# ML estimates for known or invented materials

We ran ML-r2SCAN on ordered Mg0.5Zn0.5Se2 (P21/c, No. 14) and found that its enthalpy of formation is -0.73 eV/atom.
When the AlGaSb2 (110)–PtIn2 interface is calculated with ML-r2SCAN with HSE06 band edges (remark: this method failed a lab check), the Schottky barrier to the conduction band is 0.50 eV.
When amorphous Si92Mg8 oxynitride with 12% N is calculated with an ML model of a learned potential, the density (d) is 2.37 g/cm^3.
When Ti2Zr (P-3m1, No. 164) is calculated with ML-PBEsol, the predicted bandgap is 0.00 eV.
When hexagonal In2Se3 (10-10) grown on orthorhombic ZrGe2 (010) is calculated with ML-r2SCAN+rVV10 (remark: this method failed a lab check), the ideal work of separation (W_sep) is 1.54 J/m².
When the GaAsP (P fraction 0.5)/Al0.875Ga0.125As0.875P0.125 heterojunction, strained to GaAs (001) is calculated with ML-HSE06+SOC (remark: this method failed a lab check), the conduction band offset E_c(Al0.875Ga0.125As0.875P0.125) − E_c(GaAs0.5P0.5) is -0.17 eV.
When Hg2P3Br (C2/c, No. 15) is calculated with ML-r2SCAN+rVV10, the CBM effective mass is 0.32 mₑ.
We ran ML-r2SCAN on Na3La2Np2SnO12 (P-3m1, No. 164) (at 300 kelvin) and found that its κ_lat without phonon-isotope scattering is 2.61 W/mK.
We ran ML-r2SCAN+rVV10 on Na2LiCl3 (P-3m1) and found that its CBM effective mass is 0.42 mₑ.
When a Cd vacancy in LiHoCdP2 (P-3m1, No. 164) is calculated with ML-HSE06 (remark: further charges may be stable; 4f levels left out), the (+/0) defect level above the top of the valence band is 0.07 eV.
When amorphous Si46Y33Sr21 oxide is calculated with ML-r2SCAN (remark: a learned potential made the glass), the E_form is -3.34 eV/atom.
When I-4 Cu2ZnSnSe4(100) on Fm-3m NaH(100), fit 2 is calculated with ML-r2SCAN+rVV10 (remark: this method failed a lab check), the ideal work of separation (W_sep) is 0.19 J/m².
We ran ML-r2SCAN+U and HSE06 on CdMn2UO6 (Ibca) and found that its static ε_r is 16.3.
When a-Y0.47Co0.33P0.2 is calculated with ML-r2SCAN (remark: a learned potential made the glass; the modulus is about 15% above a fully relaxed glass's), the tensile modulus is 75 GPa.
We ran ML-r2SCAN on Mn10Zn3FeCo4Pd6 (P2/m, No. 10) and found that its intrinsic resistivity at 300 K is 25.8 μΩ·cm.
When LaScPd2Zn2 (P-3m1, No. 164) is calculated with ML-r2SCAN, the bulk modulus is 89 GPa.
We ran ML-HSE06 on YAl3C3 (P63/mmc, No. 194) (remark: without LO-TO splitting) and found that its highest phonon wavenumber at q = 0 (without LO–TO splitting) is 854 1/cm.
When CrMo2F9 (Cmcm, No. 63) is calculated with ML-r2SCAN+U, the predicted bandgap is 2.63 eV.
We ran ML-r2SCAN+rVV10 on Sm6Lu3BeS3I15 (C2/c, No. 15) and found that its CBM effective mass is 1.48 mₑ.
When Ag2AuBi (Cmcm, No. 63) is calculated with ML-r2SCAN, quasi-harmonic to first order, the direction-averaged linear expansion coefficient α_L(300 K) computed with the r2SCAN functional is 22.9 10⁻⁶/K.
When Ag and Te on each other's sites in Ag3Te4 (I41/acd) (charge: 0) is calculated with ML-r2SCAN+rVV10, the ΔE for site exchange of a nearby atom pair is 1.20 eV.
We ran ML-r2SCAN on the (11-20) surface of Sc3WO6(BO3) (P63) and found that its ionization potential is 6.98 eV.
We ran ML-r2SCAN+rVV10 on amorphous Si91W9 oxide (remark: a learned potential made the glass) and found that its E_form is -2.89 eV/atom.
We ran ML-HSE06 on amorphous Ge11Se15Te74 (remark: a learned potential made the glass) and found that its predicted band gap excluding tail states is 1.30 eV.